Estimated by a model fitted to DFT

We ran surrogate r2SCAN+rVV10 on the Sb2Se3(100)/Bi2In4S9(001) interface and found that its ideal work of separation is 0.45 J/m^2.